Machine-learning estimates, not calculations

Formula; Method; Remark; Result
Pa(110)/La4Ti3O12(0001) stack; ML-r²SCAN+rVV10; this method failed a lab check: work of separation; separation work 2.8 J m-2
NbC(100)/Ge(110) stack; ML-r²SCAN+rVV10; this method failed a lab check: work of separation; separation work 1.3 J m-2
Pt2Ge3(001)/RbAu(110) stack; ML-r²SCAN+rVV10; this method failed a lab check: work of separation; separation work 1.1 J m-2
Cr3C2(101)/rhombohedral CuAlO2(11-20) stack; ML-r²SCAN+rVV10; this method failed a lab check: work of separation; separation work 1.9 J m-2
Fm-3m NdS(100) on I-42m Cu2ZnSiTe4(001); ML-r²SCAN+rVV10; this method failed a lab check: work of separation; separation work 1 J m-2
WTe2(001)/Rh(111) stack; ML-r²SCAN+rVV10; -; separation work 1.7 J m-2
BaTe(100)/CuBS2(101) stack; ML-r²SCAN+rVV10; -; separation work 0.9 J m-2
YTaO4(010) covered by Bi(0001); ML-r²SCAN+rVV10; this method failed a lab check: a work of adhesion's change between two substrates; ideal work of separation (W_sep) 0.4 J m-2
R3m NiS(11-20) on Fm-3m ThP(100); ML-r²SCAN+rVV10; -; separation work 1.9 J m-2
Cmcm Zr3AlN(001) on Fm-3m SrO(100); ML-r²SCAN+rVV10; this method failed a lab check: work of separation; separation work 1 J m-2
NbIr3(100)/Ti5Se4(110) stack; ML-r²SCAN+rVV10; -; separation work 2.7 J m-2
BaPd(010)/AuSn(0001) stack; ML-r²SCAN+rVV10; -; separation work 2.1 J m-2
TaSi2(10-10)/YGe3(010) stack; ML-r²SCAN+rVV10; -; separation work 3 J m-2
P4/nmm BaHI(001) on P2/c MgWO4(010); ML-r²SCAN+rVV10; -; separation work 0.4 J m-2
V3Sb(110)/ZnO(10-10) stack; ML-r²SCAN+rVV10; this method failed a lab check: work of separation; separation work 3.4 J m-2
Ir2P(110)/Ag(100) stack; ML-r²SCAN+rVV10; -; separation work 2.7 J m-2
body-centered cubic W(110)/MgF2(101) stack; ML-r²SCAN+rVV10; this method failed a lab check: work of separation; separation work 0.8 J m-2
P6/mmm SrPd5(10-10) on P-31m Ta2N(11-2-1); ML-r²SCAN+rVV10; -; separation work 4.4 J m-2
AlN(11−20) covered by La(001); ML-r²SCAN+rVV10; this method failed its lab check; ideal work of separation (W_sep) 1.9 J m-2
CaMoO4(112) covered by Sb(0001); ML-r²SCAN+rVV10; this method failed a lab check: a work of adhesion's change between two substrates; ideal work of separation (W_sep) 0.3 J m-2
Mo(110)/PtSb(10-11) stack; ML-r²SCAN+rVV10; -; separation work 3.4 J m-2
BaO-terminated BaSnO3(001) covered by Mg(0001); ML-r²SCAN+rVV10; this method failed a lab check: a work of adhesion's change between two substrates; ideal work of separation (W_sep) 0.7 J m-2
P42/mnm IrO2(100) on Fm-3m BaS(100); ML-r²SCAN+rVV10; this method failed a lab check: work of separation; separation work 1.3 J m-2
P42/mnm V8N(110) on P4/mmm SrNb4O6(001); ML-r²SCAN+rVV10; -; separation work 3 J m-2